Predictions of a model fitted to DFT for real and hypothetical materials (not first-principles results).

When La2YAu3 (Cmmm) is calculated with ML-r2SCAN, the interband part of Im ε(ω) at a photon energy of 1 eV is 26.7. When Ca3YIn2Co4 (Cm) is calculated with ML-r2SCAN, the interband part of Im ε(ω) at a photon energy of 1 eV is 28.0. When Mg4In5AgSnPd11 (Ima2) is calculated with ML-r2SCAN, the interband part of Im ε(ω) at a photon energy of 1 eV is 25.1. We ran ML-r2SCAN on GaRuB (Cmcm) and found that its interband part of Im ε(ω) at a photon energy of 1 eV is 15.5.